Surrogate-model predictions

Fm-3m HfN(100) on I4/mmm Mn2Au(001) / ML-predicted r2SCAN+rVV10 / separation work: 3.72 J m-2
Zr2Ni(110) deposited on LaRh2(111) / ML-predicted r2SCAN+rVV10 / separation work: 4.02 J m-2
HfIr3(110) deposited on Ir3Si(110) / ML-predicted r2SCAN+rVV10 / separation work: 5.31 J m-2
Au(111) on C-terminated Ti3AlC(001) (antiperovskite type) / ML-predicted r2SCAN+rVV10 (remark: this method has passed no lab check, and failed one on pairs that react) / ideal work of separation (W_sep): 2.57 J m-2
Im-3m Fe(110) on I4/mmm HfH2(101) / ML-predicted r2SCAN+rVV10 / separation work: 3.46 J m-2
NbPd3(001) deposited on AlAs(110) / ML-predicted r2SCAN+rVV10 (remark: this method failed a lab check: work of separation) / separation work: 2.57 J m-2
Pmmn TaNi3(010) on Fm-3m PbS(110) / ML-predicted r2SCAN+rVV10 (remark: this method failed a lab check: work of separation) / separation work: 2.45 J m-2
Al(100) deposited on BaO(100) / ML-predicted r2SCAN+rVV10 (remark: this method failed a lab check: work of separation) / separation work: 1.01 J m-2
P4/nmm BiOF(001) on Pm-3m BaZrO3(100) / ML-predicted r2SCAN+rVV10 / separation work: 0.86 J m-2
Ti5Te4(110) deposited on Pd5B2(100) / ML-predicted r2SCAN+rVV10 / separation work: 1.77 J m-2
Pt(111) on Ga2O3(0001) (corundum structure) / ML-predicted r2SCAN+rVV10 (remark: this method failed a lab check: a work of adhesion's change between two substrates) / ideal work of separation (W_sep): 1.23 J m-2
NiB(010) deposited on SrNbO3(101) / ML-predicted r2SCAN+rVV10 / separation work: 2.37 J m-2
TaSi2(10-10) deposited on CdF2(110) / ML-predicted r2SCAN+rVV10 (remark: this method failed a lab check: work of separation) / separation work: 2.13 J m-2
ScB2(10-11) deposited on RbLaO2(10-14) / ML-predicted r2SCAN+rVV10 (remark: this method failed a lab check: work of separation) / separation work: 0.85 J m-2
NbIr(100) deposited on Zn(10-10) / ML-predicted r2SCAN+rVV10 / separation work: 3.72 J m-2
I4/mmm In(110) on I-42d CuBS2(101) / ML-predicted r2SCAN+rVV10 (remark: this method failed a lab check: work of separation) / separation work: 1.08 J m-2